Rough figures, taken from calculations and perturbed at random.

At the approximate DFT (r2SCAN) level, the top of the highest hop in which the guest moves for diffusion of zinc-site magnesium via zinc vacancies in ZnTe (charge state -2) is about 0.77 eV.
The table lists the approximate DFT (r2SCAN) migration barrier (within the (0 0 1) plane) for interstitial tin diffusion in rhombohedral YOF (R-3m, No. 166, charge state +4) (remark: The r2SCAN search in the smaller supercell gave a path whose top lies 0.7 eV above this path's highest saddle in that same cell; In r2SCAN a form with the displaced host atom further from the guest, or the host further rearranged, lies up to 0.1 eV below the lowest compact form; In r2SCAN the search met a form with two or more host atoms on other elements' sites, 3.7 eV under the path's top; The r2SCAN search in 96 sites also met a path whose top is at only about 2.3 eV; The lowest form's or the saddle's largest moves, in the smaller cell and then in HSE06, add up to over 0.8 Å, so HSE06's value is less sure) as about 2.6 eV.
The value we adopt for the approximate hybrid DFT (HSE06) migration barrier (in all three dimensions) of interstitial chlorine diffusion in InP (charge state -1) is about 0.6 eV.
System: a chlorine–hydrogen defect pair (Cl_S–H_i) in zinc-blende ZnS (remark: Cl_S–H_i(+2) is lower with its parts further apart); functional: approximate hybrid DFT (HSE06); metastable transition level below conduction band (+2/+1): 0.61 eV.
Result for a selenium–tin defect pair (SeAs–SnGa) in GaAs, approximate hybrid DFT (HSE06) level, metastable transition level below conduction band (+2/+1): 0.02 eV.
